# Learned estimates of DFT results for known or invented materials (not first-principles results)

Cmcm CaSO4(100) on R-3c RhF3(01-12), fit 2; ML-r2SCAN+rVV10; minimum interfacial distance 2.06 Å
P63/mmc Ru(10-11) on P42/mnm MgF2(100); ML-r2SCAN+rVV10; minimum interfacial distance 2.20 Å
TiAl3 (112) covered by FePt (101), lattice match 2; ML-r2SCAN+rVV10; minimum interfacial distance 2.49 Å
Sb2S3 (101) covered by Nb5Te4 (100); ML-r2SCAN+rVV10; minimum interfacial distance 2.56 Å
Pt (100) covered by NdSF (001); ML-r2SCAN+rVV10; minimum interfacial distance 2.40 Å
Li2CN2 (101) covered by TiO2 (101) (I4_1/amd); ML-r2SCAN+rVV10; minimum interfacial distance 1.88 Å
P42/nmc HfO2(001) on Fm-3m Mg2Ge(111); ML-r2SCAN+rVV10; minimum interfacial distance 1.99 Å
P-3m1 Sb2Te(0001) on P4/nmm BiOF(001); ML-r2SCAN+rVV10; minimum interfacial distance 3.26 Å